Estimated by a model fitted to DFT

- diamond cubic Si [Fd-3m], interstitial H next to interstitial Ni: ML-predicted DFT-HSE06 binding energy of the complex (EF at the VBM, isolated defects minus complex) 0.26 eV
- 4H-SiC [P63mc], Ca on Si's site next to Sn on Si's site: ML-predicted DFT-HSE06 binding energy of the complex ((Ca_Si-Sn_Si)⁰ formed from Ca_Si⁰ + Sn_Si⁰, isolated defects minus complex) 0.02 eV